Neural-network predictions for known or invented materials:

| compound | space group | system | theory | remark | result |
|---|---|---|---|---|---|
| Sc$_{5}$Si$_{3}$/Si(001) interface, with interfacial La | - | - | ML-r2SCAN with HSE06 band edges | this method failed a lab check | n-SBH 0.14 eV |
| O in Ni at 550 K | - | - | ML-r²SCAN | - | Gibbs energy of GB segregation -1.32 eV |
| Pt$_{2}$ZrIr (311) | Fm$\bar{3}$m | - | ML-r²SCAN | - | vacuum work function 4.41 eV |
| Ge$_{7}$Si$_{3}$ | R$\bar{3}$m | - | ML-revTPSS | - | formation enthalpy 0.05 eV/atom |
| B in Co at 650 K | - | - | ML-r²SCAN | - | Gibbs energy of GB segregation -1.45 eV |
| MgTiMoO$_{6}$ | P4/nnc | - | ML-r2SCAN+U | - | average electron effective mass 1.67 m₀ |
| Nb$_{2}$AlC/AlP(001) interface | - | - | ML-r2SCAN with HSE06 band edges | this method failed a lab check | n-SBH 0.44 eV |
| CoSi$_{2}$(111)/ML WSSe (S side down) | - | - | ML-r2SCAN+rVV10 | - | energy per unit area to separate the interface into unrelaxed slabs 0.38 J/m² |
| Co$_{0.6}$Zr$_{0.16}$Ta$_{0.12}$Si$_{0.12}$ glass | - | - | ML-r²SCAN | a learned potential made the glass | formation energy per atom -0.16 eV/atom |
| cubic ZrO$_{2}$(111)/monoclinic AlGa$_{3}$N$_{4}$(010) [wurtzite (11-20)] stack | - | - | ML-r2SCAN+rVV10 with HSE06 band edges | - | valence band offset (film relative to the substrate) -1.37 eV |
| cubic ThN(100) on cubic HfC(100) | - | - | ML-r2SCAN+rVV10 | this method failed a lab check | work of separation 2.20 J/m² |
| amorphous Ge$_{0.23}$Te$_{0.62}$S$_{0.15}$ | - | - | ML-r2SCAN+rVV10 | a learned potential made the glass | density 4.98 g/cc |
| Pm-3m MgAu(110) on I-42m Zr3GeO8(103) | - | - | ML-r2SCAN+rVV10 with HSE06 band edges | this method failed a lab check | n-SBH 1.76 eV |
| tetragonal barium lanthanum ruthenium oxide Ba2LaRuO6 | P-4m2, tetragonal | - | ML-r²SCAN | - | hole eff. mass 3.6 m₀ |
| RhTe$_{2}$/ML ZrNCl | - | - | ML-r2SCAN+rVV10 with HSE06 band edges | this method failed a lab check | n-SBH 0.50 eV |
| Ga3FeP4O16 | Cmc21 | (001) surface | ML-r2SCAN+U+rVV10 | - | ionization potential (IP) 7.62 eV |
| cubic LaRh$_{2}$(111)/cubic CdF$_{2}$(110) contact | - | - | ML-r2SCAN+rVV10 with HSE06 band edges | this method failed a lab check | n-SBH 0.07 eV |
| junction between In$_{0.4375}$Al$_{0.5625}$As$_{0.375}$Sb$_{0.625}$ and In$_{x}$Al$_{1-x}$Sb (x = 0.0625), coherently strained to (001)-oriented In$_{0.75}$Al$_{0.25}$As | - | - | ML-HSE06 + SOC | this method failed a lab check | conduction band offset (second layer relative to the first layer) 0.10 eV |
| NdCrOTe | P4/nmm | - | ML-r²SCAN | - | static ε$_{r}$ 18.3 |
| MgGdSi$_{4}$N$_{7}$ | P6$_{3}$mc | - | ML-r²SCAN | - | formation enthalpy -1.35 eV/atom |
| VB2C | P42/mbc | (001) surface | an ML model of the study of adsorption in HSE06 (starting from r2SCAN+rVV10's structures) | - | CO adsorption energy (HSE06) -1.26 eV |
| amorphous Zr$_{0.46}$La$_{0.22}$Al$_{0.17}$Hf$_{0.15}$O$_{1.805}$ | - | - | ML-r2SCAN+rVV10 | a learned potential made the glass | density 5.98 g/cc |
| Ag2FeSnO4 | I-42m | silver vacancy diffusion, ion charge: 1, path: the easiest | ML-r2SCAN on a learned potential's paths | - | migration barrier E$_{m}$ 0.27 eV |
| InAl$_{3}$N$_{4}$ | Cm | substitutional Sn impurity at the In site (SnIn) | ML-HSE | further charges may be stable | ε(0/−) − E$_{v}$ 3.60 eV |